compound  theory  interface dipole (ID) [eV]
P63/mmc Co(0001) on I-42d AgAlTe2(110)  ML-r2SCAN+rVV10  0.7
hexagonal MoTe2(0001)/hexagonal CuScO2(10-10)  ML-r2SCAN+rVV10  0.1
hexagonal MoP(10-10)/tetragonal Ca4P2O(001)  ML-r2SCAN+rVV10  2.4
monoclinic HfZrO4(001) [ferroelectric hafnia (100)]/hexagonal WSe2(0001)  ML-r2SCAN+rVV10  0.2
cubic SrO(100)/cubic SiGe(110), coincidence cell 2  ML-r2SCAN+rVV10  -2.6
cubic CaO(100)/rhombohedral KErTe2(11-20), coincidence cell 4  ML-r2SCAN+rVV10  -1.6
P-4m2 Si3Ge(210) [diamond structure (310)] on C2/c SrAl4O7(001)  ML-r2SCAN+rVV10  1.5
cubic TiN(100)/tetragonal CuGaS2(101)  ML-r2SCAN+rVV10  -1.7
cubic PbF2(111)/orthorhombic Ba3P4(110)  ML-r2SCAN+rVV10  0.5
orthorhombic SrCO3(001)/cubic LiZnN(110)  ML-r2SCAN+rVV10  -2.0
hexagonal InGaO3(0001)/cubic InSb(110)  ML-r2SCAN+rVV10  0.3
tetragonal AgTaF6(001)/tetragonal Ba4As2O(001)  ML-r2SCAN+rVV10  0.8
hexagonal HfB2(11-20)/rhombohedral RbTbS2(10-11)  ML-r2SCAN+rVV10  2.0
rhombohedral Bi2Te3(0001)/tetragonal Zr3GeO8(001)  ML-r2SCAN+rVV10  -0.2
cubic CeO2(110)/trigonal CaZn2As2(10-11)  ML-r2SCAN+rVV10  -0.9
I4/mmm TaNi2(001) on P3221 SiO2(10-11), fit 2  ML-r2SCAN+rVV10  -1.4
cubic CsCl(110)/monoclinic LaNbO4(22-1)  ML-r2SCAN+rVV10  -1.4
Fm-3m Au(111) on F-43m HoAuSn(110)  ML-r2SCAN+rVV10  1.2
cubic ScAl3(100)/cubic Bi4Ge3O12(110)  ML-r2SCAN+rVV10  -0.3
tetragonal Ta2Ni(110)/tetragonal Sr4As2O(001)  ML-r2SCAN+rVV10  1.9
P-4m2 AlInP2(112) [zincblende (110)] on P-3m1 La2O3(0001)  ML-r2SCAN+rVV10  1.7
tetragonal ZrO2(001)/rhombohedral KLaO2(10-14)  ML-r2SCAN+rVV10  2.5
I-4 ZnIn2Se4(100) on R-3 In6WO12(11-20)  ML-r2SCAN+rVV10  0.5
cubic Pt(111)/rhombohedral CaPtF6(01-12)  ML-r2SCAN+rVV10  0.2